Machine-learning estimates, not calculations

Formula	Space group	Case	Functional	Remark	Result
B1 MgO	-	Be-for-Mg substitution paired with a Ca-for-Mg substitution (Be(Mg)–Ca(Mg))	ML-DFT-HSE06	shallow levels aren't counted	(0/+) thermodynamic transition level above the valence band edge 0.53 eV
4H-SiC	P63mc	C on Si's site next to Sc on C's site	surrogate DFT-HSE06	shallow levels aren't counted	(0/+) thermodynamic transition level above the valence band edge 1.21 eV
β-Si3N4	#176	Mg-for-Si substitution paired with interstitial Cr (Mg(Si)–Cr(i))	estimated DFT-HSE06	shallow levels aren't counted	(−/0) thermodynamic transition level above the valence band edge 2.67 eV
bixbyite In2O3	-	S-for-O substitution paired with interstitial Na (S(O)–Na(i))	ML-estimated DFT-HSE06	-	pair binding energy (isolated defects minus complex) for S(O)•••• + Na(i)• -> (S(O)–Na(i))••••• -1.11 eV
C54 TiSi2	#70	V(Ti)-mediated Mg(Ti) diffusion	ML-predicted DFT-r2SCAN	-	migration barrier 3.85 eV
Ge-I	-	As substitutional paired with interstitial Na (As(Ge)–Na(i))	ML-estimated DFT-HSE06	shallow levels aren't counted	(0/2+) thermodynamic transition level below the conduction band edge 0.21 eV
α-Al2O3	-	C-for-Al substitution paired with a Li-for-Al substitution (C(Al)–Li(Al))	ML-estimated DFT-HSE06	shallow levels aren't counted	(−/0) thermodynamic transition level above the valence band edge 1.48 eV
zinc-blende SiGe	F-43m	Au on Si's site next to Pd on Ge's site, an ordered alloy	estimated DFT-HSE06	shallow levels aren't counted	(2−/−) thermodynamic transition level below the conduction band edge 0.24 eV
α-quartz SiO2	-	Sn-for-Si substitution paired with interstitial N (Sn(Si)–N(i))	ML-predicted DFT-HSE06	-	pair binding energy (isolated defects minus complex) for neutral pair from neutral constituents 0.37 eV
rhombohedral LaAlO3	-	B-for-La substitution paired with a Hf-for-Al substitution (B(La)–Hf(Al))	surrogate DFT-HSE06	-	pair binding energy (isolated defects minus complex) for B(La)′′′′ + Hf(Al)• -> (B(La)–Hf(Al))′′′ 1.36 eV
HfO2	Pca21	I on O's site next to Sr on Hf's site	ML-estimated DFT-HSE06	-	pair binding energy (isolated defects minus complex) for neutral pair from neutral constituents 5.17 eV
zinc-blende GaAs	#216	C(i) diffusion, singly negative	ML-predicted DFT-HSE06	-	migration barrier 0.97 eV
ZnSe	F-43m	P migration by the interstitial mechanism, zinc-blende, charge +3	estimated DFT-r2SCAN	-	migration barrier 1.07 eV
rutile TiO2	#136	O-site vacancy paired with interstitial Cl (V(O)–Cl(i))	estimated DFT-HSE06	-	pair binding energy (isolated defects minus complex) for V(O)•• + Cl(i)′ -> (V(O)–Cl(i))• 0.97 eV
monoclinic ZrO2	P21/c	C on O's site next to interstitial Cu	ML-estimated DFT-HSE06	shallow levels aren't counted	(5+/7+) thermodynamic transition level above the valence band edge 2.27 eV
cuprite Cu2O	#224	N(i) diffusion, singly positive	ML-estimated DFT-HSE06	-	migration barrier 1.38 eV
β-Ga2O3	#12	Sr-for-Ga substitution paired with a Ga-site vacancy (Sr(Ga)–V(Ga))	surrogate DFT-HSE06	shallow levels aren't counted	(0/+) thermodynamic transition level above the valence band edge 1.3 eV
ZrSiO4	#141	Cu-for-Zr substitution paired with a La-for-Zr substitution (Cu(Zr)–La(Zr))	ML-predicted DFT-HSE06	-	pair binding energy (isolated defects minus complex) for Cu(Zr)× + La(Zr)′ -> (Cu(Zr)–La(Zr))′ 0.64 eV
hexagonal La2O3	P-3m1	Al on La's site next to interstitial vanadium (V, which isn't a vacancy)	ML-estimated DFT-HSE06	shallow levels aren't counted	(3+/5+) thermodynamic transition level above the valence band edge 1.16 eV
InGaZnO4	P2/m	As migration by the interstitial mechanism, ordered crystalline, charge -1	estimated DFT-HSE06	-	migration barrier 0.75 eV
diamond cubic Si	#227	B substitutional paired with interstitial vanadium	ML-estimated DFT-HSE06	shallow levels aren't counted	(0/+) thermodynamic transition level below the conduction band edge 0.31 eV
wurtzite GaN	#186	F-for-N substitution paired with a W-for-Ga substitution (F(N)–W(Ga))	ML-predicted DFT-HSE06	-	pair binding energy (isolated defects minus complex) for EF at midgap -1.05 eV
c-BN	-	As-for-N substitution paired with a F-for-N substitution (As(N)–F(N))	ML-DFT-HSE06	shallow levels aren't counted	(+/2+) thermodynamic transition level below the conduction band edge 2.62 eV
cubic BAs	#216	Al-for-B substitution paired with interstitial F (Al(B)–F(i))	surrogate DFT-HSE06	-	pair binding energy (isolated defects minus complex) for neutral pair from neutral constituents 0.41 eV
CaF2	#225	Li-for-Ca substitution paired with a Na-for-Ca substitution (Li(Ca)–Na(Ca))	ML-estimated DFT-HSE06	-	pair binding energy (isolated defects minus complex) for Li(Ca)′ + Na(Ca)′ -> (Li(Ca)–Na(Ca))′′ -0.22 eV
zinc-blende CdTe	#216	V(Te)-mediated S(Te) diffusion, singly positive	ML-predicted DFT-r2SCAN	-	migration barrier 1.66 eV
CuAu-I ordered InGaAs2	-	interstitial Cr paired with interstitial Cr (Cr(i)–Cr(i)), long-range-ordered alloy	ML-DFT-HSE06	-	pair binding energy (isolated defects minus complex) for EF at midgap 0.21 eV
wurtzite AlN	-	C-for-N substitution paired with interstitial Cl (C(N)–Cl(i))	estimated DFT-HSE06	shallow levels aren't counted	(2−/0) thermodynamic transition level above the valence band edge 4.24 eV
bixbyite Y2O3	-	Na-for-Y substitution paired with a Si-for-Y substitution (Na(Y)–Si(Y))	ML-predicted DFT-HSE06	-	pair binding energy (isolated defects minus complex) for Na(Y)′ + Si(Y)• -> (Na(Y)–Si(Y))× 1.07 eV
antiferrodistortive SrTiO3	-	Li-for-Sr substitution paired with an O-site vacancy (Li(Sr)–V(O))	ML-predicted DFT-HSE06	-	pair binding energy (isolated defects minus complex) for EF at midgap 0.17 eV
C	#227	Ga substitutional paired with interstitial Mn (Ga(C)–Mn(i))	estimated DFT-HSE06	shallow levels aren't counted	(−/0) thermodynamic transition level above the valence band edge 5.04 eV
rutile GeO2	-	interstitial Cu paired with interstitial Fe (Cu(i)–Fe(i))	ML-predicted DFT-HSE06	shallow levels aren't counted	(4+/5+) thermodynamic transition level above the valence band edge 0.34 eV